Estimated by a model fitted to DFT

| Compound | Functional | Remark | W_sep [J/m^2] |
|---|---|---|---|
| Pm-3m SrHg(111) on R-3m Sb₂Te₂Se(0001) | ML-predicted r2SCAN+rVV10 | this method failed a lab check: work of separation | 0.86 |
| P6₃/mmc Nb₄AlC₃(0001) on P6₂22 NbSi₂(0001) | ML-predicted r2SCAN+rVV10 | - | 4.68 |
| I4₁md TaP(001) on Fm-3m SrTe(100) | ML-predicted r2SCAN+rVV10 | this method failed a lab check: work of separation | 1.54 |
| I4/mmm TiAl3(001) on I-42m Ag2ZnSnS4(001) | ML-predicted r2SCAN+rVV10 | this method failed a lab check: work of separation | 1.88 |